Approximate values from a learned model for real and hypothetical materials.

- Ti2Mo3Al5 (space group P63): ML-DFT-r2SCAN magnetisation 0.02 T
- CaAu2Si9 (space group I41/amd): ML-DFT-r2SCAN plasmonic quality −ε1/ε2 at 633 nm 0.0
- NiCu2S4 (space group Fd-3m): ML-DFT-r2SCAN interband ε2 (1 eV) 26
- Sc3Ga5O12 (space group Ia-3d), Te on O's site, in the growth that favours it most: ML-r2SCAN with HSE06 band edges (remark: further charges may be stable) formation energy with Fermi level at valence band top (charge +1) 1.8 eV
- Fr2SrBe2F8 (space group R-3m): ML-DFT-r2SCAN estimated least direct gap slope with log volume -5.7 eV
- Sr2Zr7O16 (space group R-3): ML-DFT-r2SCAN vibrational free energy (1000 K) -210 meV/atom
- Hf4GaBa2As (space group P-6m2): ML-DFT-r2SCAN mean sound speed 2.0 km/s
- CuSi2P3 (space group Cc), (010) surface, from the bulk band edges: ML-DFT-r2SCAN electron affinity 4.5 eV